Learned estimates of DFT results for possibly hypothetical materials.

[ML-HSE06] (11-1)-oriented monoclinic RbZrHP3O10 surface [C2/c, No. 15], from the bulk band edges: ionization potential (IP) = 8.41 eV